Values estimated by a neural network for real and hypothetical materials

Task: estimate the ML-r²SCAN+rVV10 result for CrTi2C(0 1 0) (Cmmm, #65).
Answer: electron work function 4.09 eV

Task: estimate the ML-r²SCAN result for Mg2SnF6 (P-31m, #162).
Answer: K0 75 GPa

Q: What does ML-r²SCAN give for RaBaO2(1 2 1) (Imma, #74)?
A: The ionization potential (IP) is 2.93 eV.

Task: estimate the ML-r²SCAN+U result for a neutral O vacancy in Mg3Ti8Cd2Co3O24 (P-1, #2) (O-rich conditions).
Answer: E_f 5.10 eV